Learned estimates of DFT results for real and hypothetical materials:

Zr3Ge (space group Pm-3n) by ML-r2SCAN, quasi-harmonic to first order -> r2SCAN-calculated average linear thermal expansivity at T = 300 K 9.6 ppm/°C
Zn2ZrSi (space group Fm-3m) by ML-r2SCAN meta-GGA -> α_V/3 at 300 K 16.5 ppm/°C
K4AgPO4 (space group P21/m) by ML-r2SCAN meta-GGA -> α_V/3 at 300 K 24.8 ppm/°C
Mg3Ag2 (space group I4/mmm) by ML-r2SCAN meta-GGA -> α_V/3 at 300 K 19.9 ppm/°C
YMg5Au6 (space group P2/m) by ML-r2SCAN, quasi-harmonic to first order -> r2SCAN-calculated average linear thermal expansivity at T = 300 K 17.6 ppm/°C
ZrTi7C8 (space group Fm-3m) by ML-r2SCAN meta-GGA -> α_V/3 at 300 K 6.4 ppm/°C
ZrTi2Pd3N (space group R3m) by ML-r2SCAN meta-GGA -> α_V/3 at 300 K 9.4 ppm/°C
AlVC (space group P4/nmm) by ML-r2SCAN, quasi-harmonic to first order -> r2SCAN-calculated average linear thermal expansivity at T = 300 K 7.1 ppm/°C
Li7Zn4Si4AgTe16 (space group R-3m) by ML-r2SCAN, quasi-harmonic to first order -> r2SCAN-calculated average linear thermal expansivity at T = 300 K 18.9 ppm/°C
Ca3Al (space group Fm-3m) by ML-r2SCAN meta-GGA -> α_V/3 at 300 K 20.8 ppm/°C
ScBO3 (space group R-3c) by ML-r2SCAN, quasi-harmonic to first order -> r2SCAN-calculated average linear thermal expansivity at T = 300 K 4.9 ppm/°C
PbY4As3 (space group I4/mmm) by ML-r2SCAN+rVV10, quasi-harmonic to first order -> r2SCAN-calculated average linear thermal expansivity at T = 300 K 9.9 ppm/°C